ML estimates (not calculations).

We ran ML-DFT-r2SCAN on Ba2YIn4Au in P212121 and found that its imaginary dielectric function ε2 (interband only) at 0.5 eV is 42.0. We ran ML-DFT-r2SCAN on scandium hafnium nitride (ScHf₄N₅) in R3̄m and found that its imaginary dielectric function ε2 (interband only) at 0.5 eV is 41.9. We ran ML-DFT-r2SCAN on intermetallic BaFe₂Ti₉ in P6/mmm and found that its imaginary dielectric function ε2 (interband only) at 0.5 eV is 55. We ran ML-r²SCAN+rVV10 on Zn₂Ni₆HgTe₃Se₆ in P2₁/m and found that its imaginary dielectric function ε2 (interband only) at 0.5 eV is 40.8. We ran ML-DFT-r2SCAN on La6Y2Ta9Ti8Ga3 in C2 and found that its imaginary dielectric function ε2 (interband only) at 0.5 eV is 101. We ran ML-DFT-r2SCAN on intermetallic SrCa₂Mg in Cmcm and found that its imaginary dielectric function ε2 (interband only) at 0.5 eV is 75. When Sc8Al2GaFe in P6/mmm is calculated with ML-DFT-r2SCAN, the imaginary dielectric function ε2 (interband only) at 0.5 eV is 53. We ran ML-DFT-r2SCAN on RhAu2Zn7 in P3m1 and found that its imaginary dielectric function ε2 (interband only) at 0.5 eV is 108. We ran ML-DFT-r2SCAN on niobium tantalum boride (NbTa₂B₆) in P3̄ and found that its imaginary dielectric function ε2 (interband only) at 0.5 eV is 78. We ran ML-DFT-r2SCAN on YCoRhGe2 in I-4m2 and found that its imaginary dielectric function ε2 (interband only) at 0.5 eV is 50. When intermetallic MgIr₅Al₆ in Immm is calculated with ML-DFT-r2SCAN, the imaginary dielectric function ε2 (interband only) at 0.5 eV is 41.1. We ran ML-DFT-r2SCAN on LaYCa2Pt in P4/mmm and found that its imaginary dielectric function ε2 (interband only) at 0.5 eV is 53. When intermetallic CaPdAu in Pbcm is calculated with ML-DFT-r2SCAN, the imaginary dielectric function ε2 (interband only) at 0.5 eV is 34.5. We ran ML-DFT-r2SCAN on intermetallic TiNiGd₂ in Fm3̄m and found that its imaginary dielectric function ε2 (interband only) at 0.5 eV is 52. We ran ML-DFT-r2SCAN on Y2Ho4SiGe4 in P-3m1 and found that its imaginary dielectric function ε2 (interband only) at 0.5 eV is 29.5. When intermetallic Mn₃Rh in Fm3̄m is calculated with ML-DFT-r2SCAN, the imaginary dielectric function ε2 (interband only) at 0.5 eV is 31.5. When BaCu38Bi2Pd19Pt12 in Cmc21 is calculated with ML-DFT-r2SCAN, the imaginary dielectric function ε2 (interband only) at 0.5 eV is 98. We ran ML-DFT-r2SCAN on Al3Co4 in Cmcm and found that its imaginary dielectric function ε2 (interband only) at 0.5 eV is 43.2. When intermetallic Er₂Pd₂In in P4/mbm is calculated with ML-DFT-r2SCAN, the imaginary dielectric function ε2 (interband only) at 0.5 eV is 76. We ran ML-DFT-r2SCAN on Mg3Pd4Sn in I4/mmm and found that its imaginary dielectric function ε2 (interband only) at 0.5 eV is 65. We ran ML-DFT-r2SCAN on magnesium palladium gallium germanide (MgPdGaGe) in F4̄3m and found that its imaginary dielectric function ε2 (interband only) at 0.5 eV is 36.0. We ran ML-DFT-r2SCAN on intermetallic CaPd₂Ag in P4₁22 and found that its imaginary dielectric function ε2 (interband only) at 0.5 eV is 19.3. We ran ML-DFT-r2SCAN on intermetallic Mg₃Al in Pm3̄n and found that its imaginary dielectric function ε2 (interband only) at 0.5 eV is 104. When GeInP₃ in Pnma is calculated with ML-DFT-r2SCAN, the imaginary dielectric function ε2 (interband only) at 0.5 eV is 0.359.